compound & symmetry & system & functional & result \\
\hline
Ra3Co2Te3(02-21) surface & R-3m, #166 & - & an ML model of the study of adsorption in HSE06+D4 (starting from r2SCAN's structures) & adsorption energy of fluorine from HSE06 with the D4 dispersion correction -1.97 eV \\
Ti12Ge3Sb9Mo6N4(001) surface & Fmmm, #69 & - & ML-RPBE & ΔE_H (RPBE) 0.04 eV \\
AlBa3As3(001) surface & Cmce, #64 & - & an ML model of the study of adsorption in HSE06 (starting from r2SCAN+rVV10's structures) & O adsorption energy (HSE06) 0.25 eV \\
Ti2RhCu2 & Immm & (110) surface & ML-BEEF-vdW, on RPBE's structures & E_ads of COOH (BEEF-vdW) -1.69 eV \\